Machine-learning estimates, not calculations

At the ML-r²SCAN+rVV10 level, I41/amd TaBO4(110) on C2/c LiTa3O8(010) shows a work of separation of 0.9 J m-2.
According to ML-r²SCAN+rVV10, P21/m Nb2Se3(10-1) on P4/nmm ZrSiSe(001) has a work of separation of 0.3 J m-2.
According to ML-r²SCAN+rVV10, the C40 NbGe2(0001)/tetragonal Ta2Si(112) interface has a work of separation of 3.8 J m-2.
According to ML-r²SCAN+rVV10, the MAX-phase Ti2GaN(0001)/α-Pt2Si(101) interface has a work of separation of 4.4 J m-2.
At the ML-r²SCAN+rVV10 level, the cubic PbSe(100)/tetragonal CaHCl(001) interface shows a work of separation of 0.2 J m-2.
At the ML-r²SCAN+rVV10 level, the Al-terminated Nb2AlC(0001)/CuAu(101) interface (remark: this method has passed no lab check, and failed one on pairs that react) shows a work of separation of 3.2 J m-2.
At the ML-r²SCAN+rVV10 level, the tetragonal Hf3Ge(110)/CsCl-type YbIn(100) interface shows a work of separation of 3.2 J m-2.
According to ML-r²SCAN+rVV10, the orthorhombic HfSi(210)/orthorhombic ZrSi(010) interface has a work of separation of 2.9 J m-2.
According to ML-r²SCAN+rVV10, P-3m1 CaZn2As2(10-11) on P3121 Se(10-10) has a work of separation of 0.5 J m-2.
At the ML-r²SCAN+rVV10 level, I41md TaAs(001) on Pm-3m TlBr(100) (remark: this method failed a lab check: work of separation) shows a work of separation of 0.3 J m-2.
At the ML-r²SCAN+rVV10 level, the orthorhombic Hf3AlN(010)/hexagonal TiSe(10-10) interface shows a work of separation of 2.4 J m-2.
At the ML-r²SCAN+rVV10 level, the orthorhombic Y4C5(100)/orthorhombic PdGe(011) interface shows a work of separation of 2.1 J m-2.
According to ML-r²SCAN+rVV10, the cubic BaNbO3(100)/orthorhombic HfSi2(010) interface has a work of separation of 2.2 J m-2.
According to ML-r²SCAN+rVV10, the hexagonal Pm(0001)/orthorhombic FeAl6(001) interface has a work of separation of 2.8 J m-2.
According to ML-r²SCAN+rVV10, the tetragonal Ir3Si(110)/rhombohedral Ge4As2Te7(0001) interface (remark: this method failed a lab check: work of separation) has a work of separation of 2.9 J m-2.
At the ML-r²SCAN+rVV10 level, the C15 ZrW2(110)/trigonal Ta2C(0001) interface shows a work of separation of 5 J m-2.
According to ML-r²SCAN+rVV10, the CsCl-type ThTe(110)/tetragonal Cu2ZnGeS4(110) interface (remark: this method failed a lab check: work of separation) has a work of separation of 1.3 J m-2.
At the ML-r²SCAN+rVV10 level, the hexagonal TaSi2(10-11)/kagome CoSn(0001) interface shows a work of separation of 4.1 J m-2.
According to ML-r²SCAN+rVV10, the rock-salt ThP(100)/cubic V3Si(100) interface has a work of separation of 2.4 J m-2.
At the ML-r²SCAN+rVV10 level, the tetragonal Ga2AsP(112) [zincblende (110)]/cubic SrCl2(110) interface shows a work of separation of 0.4 J m-2.
At the ML-r²SCAN+rVV10 level, the hexagonal C(0001)/fcc Pt(111) interface shows a work of separation of 0.7 J m-2.
According to ML-r²SCAN+rVV10, the hexagonal BaAg5(10-10)/rhombohedral PdCoO2(01-12) interface has a work of separation of 1.8 J m-2.
According to ML-r²SCAN+rVV10, the monoclinic AlWO4(20-1)/tetragonal CuInS2(101) interface has a work of separation of 1 J m-2.
At the ML-r²SCAN+rVV10 level, the rock-salt TbAs(100)/hexagonal MoSe2(0001) interface (remark: this method failed a lab check: work of separation) shows a work of separation of 0.4 J m-2.